## MgZnGe2As4 in I-4, tetragonal
ML-r2SCAN meta-GGA results
phonon free energy at 200 K: 11.1 meV/atom

## La3Sc6Ga4As4Pt in Pmmm, orthorhombic
ML-r2SCAN meta-GGA results
phonon free energy at 200 K: 3.1 meV/atom